{"formula": "Zr8Ge3O2", "sg": "C2/m", "xc": "ML-r2SCAN", "ρ_calc [g cm⁻³]": 7.0}
{"formula": "ordered InAs0.8P0.2", "sg": "R3m", "xc": "ML-r2SCAN+rVV10", "ρ_calc [g cm⁻³]": 5.4}
{"formula": "Pb4PTe3", "sg": "R-3m", "xc": "ML-optB86b-vdW", "ρ_calc [g cm⁻³]": 8.2}
{"formula": "ScV3Co4Ge4", "sg": "P-43m", "xc": "ML-r2SCAN", "ρ_calc [g cm⁻³]": 7.0}